Estimated by a model fitted to DFT

surrogate HSE06 predicts that an extra, interstitial C atom next to a Li interstitial in monoclinic HfO2 [P21/c] has a pair binding energy at total charge -3 of 1.5 eV.